Predictions of a model fitted to DFT (not calculations)

ML-r2SCAN+rVV10 gives the (110) surface of Hf3Zr3Os8Sn2 (Pm-3m, #221) a surface energy of 2.78 J/m².
ML-r2SCAN meta-GGA gives the (10-1) surface of Ca2YZrSc3Si4Pt8 (P2/m, #10) a surface energy of 1.42 J/m².
ML-r2SCAN meta-GGA predicts that the (001) surface of IrV3O9 (P-1) has a surface energy of 0.81 J/m².
ML-r2SCAN meta-GGA gives the (001) surface of HfRu6Ga5 (P42/nmc, #137) a surface energy of 2.20 J/m².
ML-r2SCAN+rVV10 predicts that the (0001) surface of NbMo2Te4Se2 (R3m) has a surface energy of 0.18 J/m².
ML-r2SCAN meta-GGA gives the (011) surface of Rb2WO3(TeO3) (Pnma, #62) a surface energy of 0.26 J/m².
ML-r2SCAN meta-GGA gives the (112) surface of NbV8Fe7Cu16 (P4/mmm, #123) a surface energy of 2.11 J/m².
ML-r2SCAN meta-GGA gives the (112) surface of Zr4PtAu (I422, #97) a surface energy of 1.80 J/m².
ML-r2SCAN meta-GGA predicts that the (0001) surface of Sc9OP7 (P3m1, #156) has a surface energy of 1.00 J/m².
ML-r2SCAN meta-GGA gives the (100) surface of LiZn2AuO4 (C2/m, #12) a surface energy of 0.56 J/m².
ML-r2SCAN+rVV10 gives the (111) surface of Cd2Ga2N3 (C2/c) a surface energy of 1.06 J/m².
ML-r2SCAN meta-GGA gives the (10-12) surface of Ga2LaAs3O12 (P63/m, #176) a surface energy of 0.85 J/m².